Q: What does ML-r²SCAN give for La₅Mg₄Al₄ in No. 87?
A: The bulk modulus B is 43.2 GPa.

Task: estimate the ML-GGA-PBEsol result for AlNiPdPt₃ in No. 107.
Answer: bulk modulus B 234 GPa

Q: What does ML-r²SCAN give for Sc₂TiAl₁₀V₄Mo₄ in No. 187?
A: The bulk modulus B is 134 GPa.

Q: What does ML-r2SCAN+rVV10 give for CaEuAm₃H₂S₃I₅ in No. 99?
A: The bulk modulus B is 29.7 GPa.

Q: What does ML-r²SCAN give for K₃Rb₂NaV₆Te₁₂O₆ in No. 15?
A: The bulk modulus B is 14.8 GPa.

Q: What does ML-r2SCAN+rVV10 give for silver hexafluoroaluminate (Ag₃AlF₆) in No. 12?
A: The bulk modulus B is 76 GPa.

Task: estimate the ML-r²SCAN result for Li2CaO2 in R3m.
Answer: bulk modulus B 94 GPa

Q: What does ML-r²SCAN give for PbBi2NiO6 in R3?
A: The bulk modulus B is 94 GPa.

Task: estimate the ML-r²SCAN result for Ta2Fe3Ni4Os3 in R-3m.
Answer: bulk modulus B 246 GPa

Q: What does ML-r2SCAN+rVV10 give for Rb₉Na₃Te₂Rh in No. 82?
A: The bulk modulus B is 8.5 GPa.

Task: estimate the ML-r²SCAN result for Y2IrPt3Sn4 in P-31m.
Answer: bulk modulus B 125 GPa

Task: estimate the ML-r²SCAN result for BiGaGeO₅ in No. 15.
Answer: bulk modulus B 135 GPa